Surrogate-model predictions for materials that may not exist (not calculations):

We ran ML-r2SCAN on Al2 B2 Co5 Zn1(201) surface (#127) and found that its WF is 4.70 eV.